Properties predicted by machine learning

Nb2WTe6 (niobium tungsten telluride) in C2/m was studied in ML-r²SCAN+rVV10, where its bulk modulus equals 36.8 GPa.

SrZnSb2 (strontium zinc antimonide) in Pnma was studied in ML-DFT-r2SCAN, where its bulk modulus equals 40.9 GPa.